| formula | method | remark | barrier height Φ$_{Bn}$ [eV] |
|---|---|---|---|
| monolayer WSe2 on TiC(100) | ML-r²SCAN+rVV10 with HSE06 band edges | this method failed a lab check | 1.0 |
| single-layer ZrS$_3$ on a Tl (10$\bar{1}$0) electrode | ML-r²SCAN+rVV10 with HSE06 band edges | this method failed a lab check | 0.1 |
| single-layer MoSSe (Se side down) on a HfSiS electrode | ML-r²SCAN+rVV10 with HSE06 band edges | this method failed a lab check | 1.2 |
| single-layer WSi$_2$N$_4$ on a PdBi$_2$ electrode | ML-r²SCAN+rVV10 with HSE06 band edges | this method failed a lab check | 0.7 |
| single-layer phosphorene on a Ru (10$\bar{1}$1) electrode | ML-r²SCAN+rVV10 with HSE06 band edges | this method failed a lab check | 0.6 |
| single-layer Sb$_2$Te$_3$ on a Ti$_2$CCl$_2$ electrode | ML-r²SCAN+rVV10 with HSE06 band edges | this method failed a lab check | 0.2 |
| single-layer TiS$_3$ on an Au (100) electrode | ML-r²SCAN+rVV10 with HSE06 band edges | this method failed a lab check | 0.3 |
| single-layer MoSSe (Se side down) on a ZrSiSe electrode | ML-r²SCAN+rVV10 with HSE06 band edges | this method failed a lab check | 1.3 |
| monolayer MoSSe (S side down) on Pb(111) | ML-r²SCAN+rVV10 with HSE06 band edges | this method failed a lab check | 0.2 |
| single-layer HfS$_2$ on a Hf (0001) electrode | ML-r²SCAN+rVV10 with HSE06 band edges | this method failed a lab check | 0.4 |
| single-layer WSSe (Se side down) on a Tl (10$\bar{1}$0) electrode | ML-r²SCAN+rVV10 with HSE06 band edges | this method failed a lab check | 0.6 |
| monolayer SnS2 on NbC(100) | ML-r²SCAN+rVV10 with HSE06 band edges | this method failed a lab check | 0.1 |
| monolayer SnO on Ta2Se | ML-r²SCAN+rVV10 with HSE06 band edges | this method failed a lab check | 1.6 |
| single-layer SnSe$_2$ on a Co (0001) electrode | ML-r²SCAN+rVV10 with HSE06 band edges | this method failed a lab check | 0.1 |
| single-layer MoTe$_2$ on a WSi$_2$ (110) electrode | ML-r²SCAN+rVV10 with HSE06 band edges | this method failed a lab check | 0.5 |
| single-layer α-In$_2$Se$_3$ (tetrahedral In down) on a Fe (110) electrode | ML-r²SCAN+rVV10 with HSE06 band edges | this method failed a lab check | 0.4 |
| single-layer SnO on a Mo (110) electrode | ML-r²SCAN+rVV10 with HSE06 band edges | this method failed a lab check | 1.8 |
| single-layer BiOCl on a ZrSiSe electrode | ML-r²SCAN+rVV10 with HSE06 band edges | this method failed a lab check | 0.2 |
| single-layer Bi$_2$Se$_3$ on a TaC (100) electrode | ML-r²SCAN+rVV10 with HSE06 band edges | this method failed a lab check | -0.9 |
| single-layer α-In$_2$Se$_3$ (octahedral In down) on a ZrN (100) electrode | ML-r²SCAN+rVV10 with HSE06 band edges | this method failed a lab check | -0.5 |
| single-layer SnSe on an Ir (111) electrode | ML-r²SCAN+rVV10 with HSE06 band edges | this method failed a lab check | 0.8 |
| monolayer antimonene on Re(10-10) | ML-r²SCAN+rVV10 with HSE06 band edges | this method failed a lab check | 1.0 |
| monolayer MoSi2N4 on Pb(100) | ML-r²SCAN+rVV10 with HSE06 band edges | this method failed a lab check | 0.2 |
| monolayer Sb2Te3 on Co(10-10) | ML-r²SCAN+rVV10 with HSE06 band edges | this method failed a lab check | -0.3 |